| crystal | space group | system | functional | remark | result |
|---|---|---|---|---|---|
| Ca2Ir3AlGe4 | P-4m2 | - | ML-hybrid DFT (HSE06) | - | estimated band-gap energy 0.0 eV |
| Ti6V3Zn8Cu4Mo3 | Fm-3m | - | ML-DFT (r2SCAN) | - | plasma frequency ω<sub>p</sub> 1.7 eV |
| InTe (111) [Fm-3m] on top of BeO (10-10) [P6<sub>3</sub>mc], coincidence cell 3 | - | - | ML-r2SCAN+rVV10 with HSE06 band edges | this method failed a lab check | Schottky barrier Φ<sub>n</sub> 5.1 eV |
| FrZnSbH<sub>4</sub>Br<sub>4</sub> | #33 | - | ML-DFT (r2SCAN) | - | incompressibility 8 GPa |
| Cu2ZnSnS4 | I-42m | Sb on Sn's site | ML-hybrid DFT (HSE06) | further charges may be stable | (0/-) CTL above the VBM 1.0 eV |
| Na<sub>3</sub>AgTi<sub>2</sub> | #227 | neutral titanium vacancy, titanium chemical potential at its upper limit | ML-DFT (r2SCAN) | - | E<sub>f</sub> 0.9 eV |
| ErCuW<sub>2</sub>O<sub>8</sub> | #13 | - | ML-DFT (r2SCAN) | - | rigidity modulus 38 GPa |
| bilayer of BiNi<sub>2</sub>S<sub>2</sub> | - | - | ML-r2SCAN+rVV10 | this method failed a lab check | interlayer separation energy 0.47 J/m² |